{"compound": "Se12WY6(0001)", "space_group": "R-3, #148", "method": "ML-r2SCAN+rVV10", "surface energy σ [J/m2]": 0.4}
{"compound": "ordered MgTe0.5Se0.5", "space_group": "Pmmn, #59", "method": "ML-r2SCAN+rVV10", "mh [mₑ]": 0.6}
{"compound": "SrLaAgSeS2", "space_group": "Cmcm", "system": "(010) surface, from the bulk band edges", "method": "ML-r2SCAN+rVV10", "ionization potential [eV]": 3.8}
{"compound": "Pd2Ge/ZnS (110) interface", "method": "ML-r2SCAN with HSE06 band edges", "remark": "this method failed a lab check", "barrier height ΦBn [eV]": 1.7}
{"compound": "Ga4N4OZn(131)", "space_group": "Cmc2_1, #36", "system": "from the bulk band edges", "method": "ML-r2SCAN", "ionization potential [eV]": 5.9}
{"compound": "Bi4O5Se", "space_group": "C2/m, #12", "method": "ML-r2SCAN+rVV10", "remark": "without LO-TO splitting", "highest optical phonon frequency at Γ [cm-1]": 551}
{"compound": "AsGa2Pt8(100)", "space_group": "P4/mmm, #123", "method": "ML-r2SCAN", "workfunction [eV]": 5.0}
{"compound": "Cl6SnSr", "space_group": "R-3, #148", "method": "ML-r2SCAN+U", "mh [mₑ]": 6}
{"compound": "Mn3Pt6Se6SnTe", "space_group": "R3m, #160", "method": "ML-r2SCAN+rVV10", "formation enthalpy [eV atom⁻¹]": -0.5}
{"compound": "solid solution of mercury in aluminum at a temperature of 550 K", "method": "ML-r2SCAN", "grain boundary segregation free energy [eV]": -0.4}
{"compound": "BaO9ScSi3Tl(11-1)", "space_group": "Cc, #9", "method": "ML-r2SCAN", "surface energy σ [J/m2]": 0.9}
{"compound": "Al2AuBaPd(100)", "space_group": "P4/nmm, #129", "method": "ML-PBEsol", "surface energy σ [J/m2]": 0.9}
{"compound": "ordered Mg0.5Hg0.5O", "space_group": "R-3m, #166", "method": "ML-r2SCAN+rVV10", "estimated energy gap [eV]": 2.3}
{"compound": "Ba5TaMo4O9F21", "space_group": "P1", "method": "ML-r2SCAN", "static dielectric constant": 10}
{"compound": "CuSe2Y", "space_group": "C2/m, #12", "system": "substitutional Ir impurity at the Y site", "method": "ML-HSE06", "remark": "further charges may be stable", "(+/0) level relative to the valence band maximum [eV]": 0.1}
{"compound": "amorphous Sc43Al29Se28 oxide", "method": "ML-r2SCAN", "remark": "a learned potential made the glass", "per-atom formation energy [eV atom⁻¹]": -2.8}